# Output of a DFT surrogate for possibly hypothetical materials (not first-principles results)

## RbMoO(PO4)Cl [P4/nmm]
ML-HSE results
estimated band gap: 2.92 eV

## Ba7Sr7Mn8FeTe2S21 [Pnma]
ML-HSE results
estimated band gap: 2.23 eV

## Sc2PTe2 [R-3m]
ML-HSE results
estimated band gap: 0.00 eV

## Sr2MnGaTe5 [Cmc2_1]
ML-HSE results
estimated band gap: 0.00 eV

## LiAc4PtO8 [Cmmm]
ML-DD-r2SCANH with spin-orbit coupling results
estimated band gap: 2.34 eV

## KIn2SiHg3F13 [C2/m]
ML-HSE results
estimated band gap: 2.23 eV

## orthorhombic Li4SnS4
ML-DD-r2SCANH with spin-orbit coupling results
estimated band gap: 4.34 eV

## Hg4ZnTeSe4 [I-4]
ML-HSE results
estimated band gap: 0.17 eV

## C7H6SbI2N2 [P2_1/c]
ML-HSE results
estimated band gap: 2.07 eV

## In3AsS6 [Cm]
ML-HSE results
estimated band gap: 1.64 eV

## Ba3Sc2Ti3O12 [Ia-3d]
ML-HSE results
estimated band gap: 5.19 eV

## Sc2SiBr2 [R3m]
ML-GW (G0W0 from HSE06) results
estimated band gap: 0.64 eV

## Fr2TaI6 [I4/mmm]
ML-HSE results
estimated band gap: 0.98 eV

## NiWSiO6 [P2_1]
ML-HSE results
estimated band gap: 3.81 eV

## CaP2 [Pna2_1]
ML-HSE results
estimated band gap: 1.78 eV

## FeHf15N8 [Imm2]
ML-HSE results
estimated band gap: 0.00 eV

## H19C25N8ClF4 [P21/m]
ML-HSE results
estimated band gap: 3.31 eV

## Mg4SbTe2I [Amm2]
ML-HSE results
estimated band gap: 2.37 eV

## InNbB2O6 [Pmn21]
ML-HSE results
estimated band gap: 3.21 eV

## NbVAg4 [Pmmm]
ML-HSE results
estimated band gap: 0.00 eV

## RbAlTe2 [C2/c]
ML-HSE results
estimated band gap: 2.91 eV

## AlCr2VS6 [R3]
ML-GW (G0W0 from r2SCAN) results
estimated band gap: 0.83 eV

## In2Sn2O7 [Fd-3m]
ML-HSE results
estimated band gap: 2.42 eV

## Hg12TeS22 [P3]
ML-HSE results
estimated band gap: 1.71 eV

## RbSr2I5 [Cmcm]
ML-HSE results
estimated band gap: 4.71 eV

## RbMg2AlTe4 [R-3m]
ML-HSE results
estimated band gap: 1.82 eV

## Rb2Sr2Al2SbF9 [P-1]
ML-HSE results
estimated band gap: 2.55 eV

## K2Y3Tl3Sb2S10 [P2_12_12]
ML-HSE results
estimated band gap: 1.76 eV

## NiAu2GaO6 [C2/c]
ML-HSE results
estimated band gap: 2.01 eV

## Ca2MgBeNi2O6 [Fd-3m]
an ML model of an optimally tuned hybrid with spin-orbit coupling results
estimated band gap: 5.32 eV

## Ag3O2(CO3)2 [P2_1/c]
ML-HSE results
estimated band gap: 0.69 eV

## YAlS3 [Pnma]
an ML model of an optimally tuned hybrid with spin-orbit coupling results
estimated band gap: 3.33 eV